Cs$_3$InSe$_3$ (C2/m), F substituting for Se
functional: ML-DFT-HSE06
remark: further charges may be stable
transition level above valence band (+1/0): 1.97 eV

Li4Ca2MgSi2N6 (C2/m), Fe on Ca's site
functional: ML-r²SCAN with HSE06 band edges
remark: further charges may be stable
transition level above valence band (+1/0): 1.72 eV

CaTiSiO$_5$ (C2/c), Nb substituting for Ti
functional: ML-DD-RSH-CAM
remark: further charges may be stable
transition level above valence band (+1/0): 4.72 eV

BiRhS (P2$_1$3), P substituting for S
functional: ML-DD-RSH-CAM
remark: further charges may be stable
transition level above valence band (+1/0): 0.16 eV

BiYTe$_3$ (R3m), native Te interstitial
functional: ML-r²SCAN+rVV10 with HSE06 band edges
remark: further charges may be stable
transition level above valence band (+1/0): 0.31 eV

CsSb(PO$_4$)$_2$ (P-3), Br substituting for O
functional: ML-r²SCAN with HSE06 band edges
remark: further charges may be stable
transition level above valence band (+1/0): 3.53 eV

Ag$_2$In$_2$SeS$_3$ (C2), Sm substituting for Ag
functional: ML-DFT-HSE06
remark: further charges may be stable; 4f levels left out
transition level above valence band (+1/0): 1.37 eV

Sb2B4O8(C2O4) (P-1), N on O's site
functional: ML-DFT-HSE06
remark: further charges may be stable
transition level above valence band (+1/0): 0.52 eV

Cd$_3$(VO$_4$)$_2$ (P2$_1$/c), native vanadium interstitial
functional: ML-DD-RSH-CAM
remark: further charges may be stable
transition level above valence band (+1/0): 4.19 eV

SrWTeO$_5$F$_2$ (P2$_1$/c), La substituting for Sr
functional: ML-DFT-HSE06
remark: further charges may be stable
transition level above valence band (+1/0): 3.57 eV

P2Te3 (C2/m), Pd on P's site
functional: ML-DFT-HSE06
remark: further charges may be stable
transition level above valence band (+1/0): 0.21 eV

InPS$_4$ (I-4), S-site vacancy
functional: ML-r²SCAN+rVV10 with HSE06 band edges
remark: further charges may be stable
transition level above valence band (+1/0): 0.81 eV